Surrogate-model predictions

Within surrogate r²SCAN+rVV10, Ba$_2$ZnAs$_2$(010) [Ibam] covered by AlGaAs$_2$(100) [P-4m2] [zincblende (110)] is found to have a work of separation of 0.61 J/m². P6/mmm YbSi2(11-20) on I4/mmm In(001) was studied in surrogate r²SCAN+rVV10, where its work of separation equals 1.03 J/m². Within surrogate r²SCAN+rVV10, CrB$_4$(001) [Pnnm] covered by Pt(110) [Fm-3m] is found to have a work of separation of 4.36 J/m². Within surrogate r²SCAN+rVV10, SiO$_2$(001) [P4$_1$2$_1$2] covered by YZn(100) [Pm-3m] (remark: this method failed a lab check: work of separation) is found to have a work of separation of 3.33 J/m². Pm-3m YMg(100) on P63/mmc Tb(10-10) was studied in surrogate r²SCAN+rVV10, where its work of separation equals 2 J/m². Cu(100) [Fm-3m] covered by TmAu(111) [Pm-3m] was studied in surrogate r²SCAN+rVV10, where its work of separation equals 2.7 J/m². NaYS$_2$(10-14) [R-3m] covered by FeNi$_3$(100) [Pm-3m] was studied in surrogate r²SCAN+rVV10 (remark: this method failed a lab check: work of separation), where its work of separation equals 1.53 J/m². Sr(001) on NbB(111) (CrB structure) was studied in surrogate r²SCAN+rVV10 (remark: this method has passed no lab check, and failed one on pairs that react), where its work of separation equals 1.75 J/m². BaMg$_2$P$_2$(10-11) [P-3m1] covered by P(010) [Cmce] was studied in surrogate r²SCAN+rVV10, where its work of separation equals 0.52 J/m². Ti$_2$AlN(0001) [P6$_3$/mmc] covered by NbAs(101) [I4$_1$md] was studied in surrogate r²SCAN+rVV10, where its work of separation equals 3.9 J/m². Pm-3m VIr3(111) on Pnma CaSc2O4(100) was studied in surrogate r²SCAN+rVV10 (remark: this method failed a lab check: work of separation), where its work of separation equals 0.94 J/m². Within surrogate r²SCAN+rVV10, the Ga(010)/LiTaO$_3$(10−10) interface (remark: this method failed a lab check: a work of adhesion's change between two substrates) is found to have a work of separation of 0.74 J/m². CdS(11-20) [P6$_3$mc] covered by CuBr(110) [F-43m] was studied in surrogate r²SCAN+rVV10, where its work of separation equals 0.34 J/m². Within surrogate r²SCAN+rVV10, MgGeAs$_2$(001) [I-42d] covered by LaSeF(10-10) [P6$_3$/mmc] is found to have a work of separation of 0.79 J/m². Within surrogate r²SCAN+rVV10, Zr$_2$InN(0001) [P6$_3$/mmc] covered by Ti$_3$InN(100) [Pm-3m] is found to have a work of separation of 3.76 J/m². Within surrogate r²SCAN+rVV10, the Ag(111)/LiTaO$_3$(11−20) interface (remark: this method failed a lab check: a work of adhesion's change between two substrates) is found to have a work of separation of 0.68 J/m². NiGe(101) [Pnma] covered by FePt(001) [P4/mmm] was studied in surrogate r²SCAN+rVV10, where its work of separation equals 3.97 J/m². FeAs$_2$(010) [Pnnm] covered by RbNdSe$_2$(10-14) [R-3m] was studied in surrogate r²SCAN+rVV10, where its work of separation equals 0.4 J/m². ZrMo$_2$(110) [Fd-3m] covered by VNi$_3$(001) [I4/mmm] was studied in surrogate r²SCAN+rVV10, where its work of separation equals 4.71 J/m². Ti$_3$Al(0001) [P6$_3$/mmc] covered by CaAg(001) [Cmcm] was studied in surrogate r²SCAN+rVV10, where its work of separation equals 2.15 J/m². Within surrogate r²SCAN+rVV10, I4/mcm V5Si3(100) on Pnma Ca2Ge(100) (remark: this method failed a lab check: work of separation) is found to have a work of separation of 2.12 J/m². AgYTe$_2$(101) [P-42$_1$m] covered by Pt(111) [Fm-3m] was studied in surrogate r²SCAN+rVV10 (remark: this method failed a lab check: work of separation), where its work of separation equals 2.27 J/m². BaZrO$_3$(100) [Pm-3m] covered by KZnF$_3$(100) [Pm-3m] was studied in surrogate r²SCAN+rVV10, where its work of separation equals 2.39 J/m². Ag$_2$SeO$_4$(011) [Fddd] covered by TmAu(110) [Pm-3m] was studied in surrogate r²SCAN+rVV10 (remark: this method failed a lab check: work of separation), where its work of separation equals 2.8 J/m². Within surrogate r²SCAN+rVV10, LuIr2(110) on top of Cu2ZnGeS4(110) (remark: this method failed a lab check: work of separation) is found to have a work of separation of 2.44 J/m². Within surrogate r²SCAN+rVV10, I4/mmm MoSi2(001) on Imm2 SrSi6N8(100) (remark: this method failed a lab check: work of separation) is found to have a work of separation of 2.17 J/m². Within surrogate r²SCAN+rVV10, Er(10-10) [P6$_3$/mmc] covered by TiGa$_3$(001) [I4/mmm] is found to have a work of separation of 3.1 J/m². NdZn(111) [Pm-3m] covered by Cu(111) [Fm-3m] was studied in surrogate r²SCAN+rVV10, where its work of separation equals 2.56 J/m². La$_2$Hf$_2$O$_7$(110) [Fd-3m] covered by MgAu(110) [Pm-3m] was studied in surrogate r²SCAN+rVV10 (remark: this method failed a lab check: work of separation), where its work of separation equals 0.87 J/m². Nb(111) [Im-3m] covered by WSi$_2$(110) [I4/mmm] was studied in surrogate r²SCAN+rVV10, where its work of separation equals 4.32 J/m². Within surrogate r²SCAN+rVV10, Pa(110) [I4/mmm] covered by V$_3$Si(111) [Pm-3n] is found to have a work of separation of 3.96 J/m². Within surrogate r²SCAN+rVV10, NiMnSb(110) [F-43m] covered by Nb$_3$S$_4$(10-10) [P6$_3$/m] is found to have a work of separation of 1.49 J/m².